Surrogate-model predictions

[ML-r2SCAN+rVV10] Ba5Nb4O15(0001) with a CaPtF6(01-12) overlayer: work of interfacial separation = 0.54 J/m²
[ML-r2SCAN+rVV10] Au(001)/PbWO4(101) (scheelite structure) (remark: this method failed a lab check: a work of adhesion's change between two substrates): work of separation (WoS) = 0.54 J/m²
[ML-r2SCAN+rVV10] Ca4Al6O13(100) with a Si(100) overlayer: work of interfacial separation = 1.11 J/m²
[ML-r2SCAN+rVV10] P4/mbm V3B2(100) on Ccce AuSn4(010): work of interfacial separation = 2.94 J/m²
[ML-r2SCAN+rVV10] La2O2Te(101) with an AlAs(111)A overlayer: work of interfacial separation = 1.01 J/m²
[ML-r2SCAN+rVV10] Nb2GaC(0001) with a Mg(0001) overlayer: work of interfacial separation = 3.29 J/m²
[ML-r2SCAN+rVV10] Ag2O(110) with a Fe(110) overlayer (remark: this method failed a lab check: work of separation): work of interfacial separation = 3.11 J/m²
[ML-r2SCAN+rVV10] CaSe(100) with a Nb2AlC(0001) overlayer (remark: this method failed a lab check: work of separation): work of interfacial separation = 1.38 J/m²
[ML-r2SCAN+rVV10] tetragonal ZrO2(101) with a NbGa3(101) overlayer (remark: this method failed a lab check: work of separation): work of interfacial separation = 0.91 J/m²
[ML-r2SCAN+rVV10] P6/mmm VB2(10-12) on P21/m Ir4Si5(001): work of interfacial separation = 4.03 J/m²
[ML-r2SCAN+rVV10] ferroelectric orthorhombic ZrO2(110) with a CrB(021) overlayer (remark: this method failed a lab check: work of separation): work of interfacial separation = 2.97 J/m²
[ML-r2SCAN+rVV10] Ti3B4(001) with a CoSi2(110) overlayer: work of interfacial separation = 3.69 J/m²
[ML-r2SCAN+rVV10] Pnma HfSi(210) on P6/mmm YGa2(10-11): work of interfacial separation = 2.13 J/m²
[ML-r2SCAN+rVV10] Na2PtO2(010) with a Cr(100) overlayer (remark: this method failed a lab check: work of separation): work of interfacial separation = 1.87 J/m²
[ML-r2SCAN+rVV10] W(110)/Li2CO3(001) (zabuyelite structure) (remark: this method failed a lab check: a work of adhesion's change between two substrates): work of separation (WoS) = 0.47 J/m²
[ML-r2SCAN+rVV10] Ni(001) on Mo-ended SrMoO3(001) (cubic perovskite structure) (remark: this method has passed no lab check, and failed one on pairs that react): work of separation (WoS) = 2.75 J/m²
[ML-r2SCAN+rVV10] Co2B(110) with a TaNi3(001) overlayer: work of interfacial separation = 4.58 J/m²
[ML-r2SCAN+rVV10] BeF2(10-11) with a Ti8Se3(001) overlayer (remark: this method failed a lab check: work of separation): work of interfacial separation = 1.13 J/m²
[ML-r2SCAN+rVV10] C2/m Ga2O3(100) on Pnnm Bi2O2S(110): work of interfacial separation = 0.46 J/m²
[ML-r2SCAN+rVV10] Cs2PtC2(10-10) with a DyCl3(021) overlayer: work of interfacial separation = 0.4 J/m²
[ML-r2SCAN+rVV10] SiO2(101) (I-42d) with a Co2Si(001) overlayer (remark: this method failed a lab check: work of separation): work of interfacial separation = 2 J/m²
[ML-r2SCAN+rVV10] BaZnOS(110) with a MgH2(100) overlayer: work of interfacial separation = 1.39 J/m²
[ML-r2SCAN+rVV10] Ru(0001)/CaWO4(001) (scheelite structure) (remark: this method failed a lab check: a work of adhesion's change between two substrates): work of separation (WoS) = 0.94 J/m²
[ML-r2SCAN+rVV10] TiSi2(010) (Fddd) with a ScRh3(111) overlayer: work of interfacial separation = 4.28 J/m²